Rough figures, taken from calculations and perturbed at random.

The conduction band offset (AlInAs2 relative to BaS3) obtained with approximate r2SCAN+rVV10 with HSE06 band edges for a film of AlInAs2(100) [zincblende (110)] on BaS3(001) is 0.4 eV.
Turning to Al in place of Ga at the interface of InAs on GaSb(001) (0.66×10¹⁴ per cm²), the approximate r2SCAN E_seg (relative to bulk GaSb) amounts to about 0.0 eV.
The value we adopt for the approximate HSE06 shift in band alignment of In0.5Ga0.5P with respect to GaAs of Sb in place of As or P at the interface of In0.5Ga0.5P on GaAs(001) (1.56×10¹⁴ per cm²) is 0.0 eV.
According to approximate r2SCAN, the (0/−) CTL above the VBM for the Ca-S pair (CaAl–SN) in aluminium nitride (remark: at or just beyond a band edge in HSE06) equals 4.6 eV.
At the approximate HSE06 level, the association energy (neutral defects, positive = bound) for the F-La pair (FO–LaSr) in tetragonal strontium titanium trioxide (I4/mcm, No. 140) (remark: sensitive to the host's soft mode; the perfect host can distort, which the reference lacks) is -0.36 eV.
We consider Cu2WS4 on phosphorene, for which the approximate r2SCAN+rVV10 with HSE06 band edges conduction band offset (Cu2WS4 relative to phosphorene) is about 0.22 eV.
For the cubic C(100)/AlGaN2(110) [wurtzite (10-10)] interface, approximate r2SCAN+rVV10 gives the interface separation energy as about 3.7 J m-2.
